# Learned estimates of DFT results for possibly hypothetical materials (not simulated directly)

Calculations on a dilute Al solute in W [Pm-3n] with ML-r²SCAN yield a heat of solution from its element of 0.01 eV.

Calculations on a (210)-oriented tetragonal SrCaHf2Ti2 surface [P4/mbm] with an ML model of the study of adsorption in HSE06 (starting from r2SCAN's structures) yield an adsorption energy of CO by HSE06 of -3.09 eV.

Calculations on TiN(001) on K-ended KMgF3(001) (cubic perovskite structure) with ML-r2SCAN+rVV10 with HSE06 band edges yield an electron barrier of 3.04 eV.

With ML-r2SCANh, we obtain for triclinic SrAl2Hg6O8 [P1] an electronic permittivity of 4.83.

With ML-r²SCAN, we obtain for triclinic Rb4Tb2BiSbF16 [P1] (remark: 4f levels left out) an estimated band gap of 4.99 eV.

With ML-HSE06 + spin-orbit coupling, we obtain for In0.875Al0.125As/In0.375Al0.625As0.375Sb0.625 on In0.625Al0.375As(001) (remark: this method failed a lab check) a hole barrier from the first layer into the second of -0.38 eV.

Calculations on amorphous Fe–Si–H (14 at.% Fe, 30 at.% Si and 56 at.% H, mass density 2.251 g cm⁻³) with ML-r2SCAN+rVV10 (remark: a learned potential made the glass) yield a Young's modulus of 114 GPa.

Calculations on monoclinic Ca(N3)Cl [P2_1/m] with ML-r²SCAN yield a bulk modulus of 44.2 GPa.

With ML-r2SCAN+rVV10 with HSE06 band edges, we obtain for Fm-3m LiF(100) on P42/mnm SnO2(110) a valence offset (film less substrate) of -2.11 eV.

Calculations on Ti2N on a 4H-SiC (000-1) substrate with ML-r2SCAN with HSE06 band edges (remark: this method failed a lab check) yield an electron barrier of 1.54 eV.

With ML-r²SCAN, we obtain for a (100)-oriented cubic NaLa3P surface [Pm-3m] a work function of 2.63 eV.

With ML-r²SCAN, we obtain for amorphous tin silicon indium oxide (Si/(Sn+Si+In) = 0.12, In/(Sn+Si+In) = 0.09) (remark: a learned potential made the glass) a static dielectric constant of 13.6.

Calculations on Ra4GeTe2 [I-42d] with ML-r2SCAN+rVV10 yield a mean electron mass of 0.48 m_e.

Calculations on amorphous SiAlZnOx (Si:Al:Zn = 56:23:21) with ML-r2SCAN+rVV10 (remark: a learned potential made the glass) yield a Young's modulus of 76 GPa.

Calculations on LaCuO2 [Pnnm] with ML-r2SCAN+U yield a bulk modulus of 94 GPa.

With ML-r2SCAN+D3, we obtain for amorphous Si22S12As5Te61 (remark: a learned potential made the glass) a formation energy of -0.05 eV/atom.